According to ML-r2SCAN, Ni8In2As (space group P4/mmm) has a shear modulus of 69 GPa.

According to ML-HSE06 with spin–orbit coupling, GaAs0.5Sb0.5/GaAs on InP(001) (remark: this method failed a lab check) has a hole barrier from the first layer into the second of 0.20 eV.

At the ML-r2SCAN level, palladium monosilicide/H-terminated diamond(111) shows an interface energy of 0.25 J/m².

At the ML-r2SCAN level, ZrSi2O6 (space group P-31m) shows an electronic permittivity of 3.99.

According to ML-HSE06, In2Sb2B3N3Se6 (space group P3) has a predicted band gap of 1.22 eV.

According to ML-r2SCAN with hybrid band edges, Hf0.6Ta0.4O2.2/gallium nitride (remark: a learned potential made the glass; this method failed a lab check) has an electron barrier of 1.59 eV.

According to an ML model of the study of a defect (r2SCAN+rVV10, against HSE06's band edges), interstitial H in Sr3PdAs2 (space group Pnma) (remark: further charges may be stable) has a defect's formation energy in mid-gap, under the growth that favours it of 0.54 eV.

At the ML-r2SCAN level, the Sc3Lu/hafnium oxide interface (remark: a learned potential made the glass; this method failed a lab check) shows an effective work function of 3.36 eV.

According to ML-r2SCAN, Sr4Nb8Al2Cu7Ir4 (space group P2/m) has a bulk modulus of 97 GPa.

According to ML-r2SCAN+rVV10 with HSE06 band edges, tetragonal palladium sulfide (001) with a tetragonal molybdenum disilicide (101) overlayer (remark: this method failed a lab check) has an electron barrier of -0.13 eV.

At the ML-r2SCAN+rVV10 level, Ni5GeP2 (space group Pbam) shows a predicted band gap of 0.00 eV.

According to ML-r2SCAN+rVV10, RbBa2AcGa4Te10 (space group Cmmm) has a hole mass of 0.68 m_e.